Neural-network predictions for real and hypothetical materials:

## amorphous Al78Zr16Hf6 oxide
ML-r²SCAN+rVV10 results
remark: a learned potential made the glass
formation energy E_f: -3.3 eV per atom

## amorphous 34TiO₂-34HfO₂-32MgO (mol%)
ML-r²SCAN+rVV10 results
remark: a learned potential made the glass
formation energy E_f: -3.4 eV per atom

## amorphous Sb₃₂Ge₈S₆₀
ML-r²SCAN+rVV10 results
remark: a learned potential made the glass
formation energy E_f: -0.2 eV per atom

## amorphous Mn₅₁B₄₉
ML-DFT (r2SCAN) results
remark: a learned potential made the glass
formation energy E_f: -0.1 eV per atom

## amorphous Fe₆₆Mg₂₇H₇
ML-DFT (r2SCAN) results
remark: a learned potential made the glass
formation energy E_f: 0.1 eV per atom

## amorphous 66.7HfO₂-15.6SiO₂-13.5MgO-4.2K₂O (mol%)
ML-r²SCAN+rVV10 results
remark: a learned potential made the glass
formation energy E_f: -3.5 eV per atom

## amorphous Ga₃₀Se₃₆Bi₃₄
ML-r²SCAN+rVV10 results
remark: a learned potential made the glass
formation energy E_f: -0.3 eV per atom

## amorphous Hf₀.₄₆Si₀.₄₆Ba₀.₀₈O₀.₄₁₁N₁.₀₀₆
ML-r²SCAN+rVV10 results
remark: a learned potential made the glass
formation energy E_f: -1.9 eV per atom

## amorphous Al₀.₅₃Si₀.₄B₀.₀₇O₀.₈₈₆N₀.₅₄₃
ML-r²SCAN+rVV10 results
remark: a learned potential made the glass
formation energy E_f: -2.3 eV per atom

## amorphous 66TiO₂·34ZrO₂
ML-r²SCAN+rVV10 results
remark: a learned potential made the glass
formation energy E_f: -3.4 eV per atom

## amorphous Sb₁₈Sn₁₇As₆₅
ML-r²SCAN+rVV10 results
remark: a learned potential made the glass
formation energy E_f: 0.0 eV per atom

## amorphous 53.8In₂O₃-35.4ZnO-10.8GeO₂ (mol%)
ML-r²SCAN+rVV10 results
remark: a learned potential made the glass
formation energy E_f: -1.7 eV per atom